Estimates for ideal, clean interfaces

[ML-predicted r²SCAN+rVV10] RuO2(110) on a LaCuO2(01-12) substrate (remark: this method failed a lab check: work of separation): work of separation per unit area = 1.86 J m-2
[ML-predicted r²SCAN+rVV10] ThS2(001) on a BaMg2Sb2(0001) substrate: work of separation per unit area = 0.9 J m-2
[ML-predicted r²SCAN+rVV10] RbTmS2(10-11) on a RbSmS2(10-11) substrate: work of separation per unit area = 0.62 J m-2
[ML-predicted r²SCAN+rVV10] Au(100) on a LaBO3(101) substrate (remark: this method failed a lab check: work of separation): work of separation per unit area = 0.66 J m-2